Estimates, from a fitted model

ML-estimated thermal conductivity [W/(cm K)]:
Nd2Ni3Sb3Ti = 0.0273
Sc0.784Zr0.336Sb0.9Ir0.98 = 0.056
BiKTe2 = 0.0078
Eu1.95Ca0.05O2Se = 0.0282
CuFe4Sb12 = 0.0239
CuF = 0.0226
Bi0.26Sb1.74Te3 = 0.0117
PdSe2Sn = 0.0192
Zr3Ni3P4 = 0.076
Zr0.92Y0.08O1.926 = 0.0355
MgHfSe3 = 0.0174
YbMg2N2 = 0.077
Au3O6Y = 0.059
Cd0.47Zn0.53Te (F-43m) = 0.0309
AsRbS2 = 0.0119
Na3O3Tb = 0.0308
Bi4GeO8 = 0.0111
BiBr2CdLuS3 = 0.0074
Be3F10Rb4 = 0.0154
TmNi0.25Mg0.75Sb = 0.109
Ti0.85Hf0.15Bi2 = 0.0300
Ag8O6Si = 0.0107
Na3Zn3CrO6 = 0.0261
Ti0.84V0.16Se = 0.0224